Values estimated by a neural network for real and hypothetical materials

BrCd2Cl5Cs2 (space group Pmc2_1), (110) face | ML-r2SCAN+rVV10 | specific surface energy 0.3 J m⁻²
Dy6Se2O3 (space group C2/m), (131) surface | ML-r2SCAN | specific surface energy 0.8 J m⁻²